Properties predicted by machine learning for possibly hypothetical materials (not simulated directly).

With ML-DFT (r2SCAN), we obtain for the PdSn4/InAlAs2 (110) metal-semiconductor junction an interface energy of 0.57 J/m².